Estimates for ideal, clean interfaces

- TiO(001) on top of trigonal SiO2(10-10): surrogate r2SCAN+rVV10 (remark: this method failed a lab check: work of separation) work of separation 3.07 J/m²
- Ti5Si3(10-10) on top of rhombohedral LaAlO3(01-12): surrogate r2SCAN+rVV10 (remark: this method failed a lab check: work of separation) work of separation 1.97 J/m²
- Fm-3m Cu(111) on I4/m Ta4N5(001): surrogate r2SCAN+rVV10 work of separation 1.99 J/m²
- Ta2Se(001) on top of BeSiN2(100): surrogate r2SCAN+rVV10 (remark: this method failed a lab check: work of separation) work of separation 0.59 J/m²
- CrB(111) on top of Li3As(10-10): surrogate r2SCAN+rVV10 (remark: this method failed a lab check: work of separation) work of separation 1.31 J/m²
- Y(0001) bonded to PtCoO2(01−12): surrogate r2SCAN+rVV10 (remark: this method has passed no lab check, and failed one on pairs that react) work of separation 4.13 J/m²
- CsO(011) on top of RbI(100): surrogate r2SCAN+rVV10 work of separation 0.18 J/m²
- P4/mmm CuAu(110) on Pnnm OsSb2(010): surrogate r2SCAN+rVV10 (remark: this method failed a lab check: work of separation) work of separation 1.71 J/m²
- Na(100) on top of CdSnAs2(110): surrogate r2SCAN+rVV10 (remark: this method failed a lab check: work of separation) work of separation 1.25 J/m²
- Fm-3m Rh(100) on Amm2 BaTiO3(100): surrogate r2SCAN+rVV10 (remark: this method failed a lab check: work of separation) work of separation 1.89 J/m²
- Pt3Si(110) on top of Hf2N2S(0001): surrogate r2SCAN+rVV10 (remark: this method failed a lab check: work of separation) work of separation 1.88 J/m²
- Pmmn Cu3Al(100) on R-3m Sb2Te3(0001): surrogate r2SCAN+rVV10 (remark: this method failed a lab check: work of separation) work of separation 0.73 J/m²
- Ta2Se(001) on top of TiO2(112) [I4_1/amd]: surrogate r2SCAN+rVV10 (remark: this method failed a lab check: work of separation) work of separation 0.35 J/m²
- In(001) on top of body-centered cubic W(100): surrogate r2SCAN+rVV10 work of separation 3.59 J/m²
- Y2C(0001) on top of Y4C5(010): surrogate r2SCAN+rVV10 work of separation 2.72 J/m²
- HoTl(110) on top of LuRh2(111): surrogate r2SCAN+rVV10 work of separation 3.36 J/m²
- Mg(0001) on top of Y5Ge3(10-10): surrogate r2SCAN+rVV10 work of separation 1.7 J/m²
- ThTe(110) on top of W2C(010): surrogate r2SCAN+rVV10 work of separation 3.46 J/m²
- P4/nmm SnO(001) on I-42d CuAlTe2(001): surrogate r2SCAN+rVV10 work of separation 0.25 J/m²
- I4/mmm TiGa3(112) on C2/m NbTe2(10-1): surrogate r2SCAN+rVV10 work of separation 0.89 J/m²
- CuAu(110) on top of ZrPtGe(001): surrogate r2SCAN+rVV10 work of separation 3.13 J/m²
- Pd7Se2(10-1) on top of TmMg(100): surrogate r2SCAN+rVV10 work of separation 4.23 J/m²
- Hf3Si2(100) on top of Fe3Al2Si4(010): surrogate r2SCAN+rVV10 work of separation 3.81 J/m²
- TaSb2(001) on top of SiO2(101) [I-42d]: surrogate r2SCAN+rVV10 (remark: this method failed a lab check: work of separation) work of separation 2.54 J/m²
- P6/mmm YbSi2(10-11) on Cmcm YGe3(001): surrogate r2SCAN+rVV10 work of separation 1.53 J/m²
- Fm-3m Ni(111) on R-3c NaNO3(0001): surrogate r2SCAN+rVV10 (remark: this method failed a lab check: work of separation) work of separation 1.42 J/m²
- Rh2S3(100) on top of PbF2(110): surrogate r2SCAN+rVV10 work of separation 0.54 J/m²
- Au(100) on top of NbGe2(0001): surrogate r2SCAN+rVV10 work of separation 2.56 J/m²
- Ru5Si3(110) on top of SrTiO3(110): surrogate r2SCAN+rVV10 (remark: this method failed a lab check: work of separation) work of separation 1.77 J/m²
- MgNb2O6(100) on top of CdP2(100): surrogate r2SCAN+rVV10 work of separation 1.08 J/m²
- HfB12(111) on top of Ag3Sn(100): surrogate r2SCAN+rVV10 work of separation 2.15 J/m²
- Cmcm YSi(001) on I4/mmm NbGa3(001): surrogate r2SCAN+rVV10 work of separation 2.23 J/m²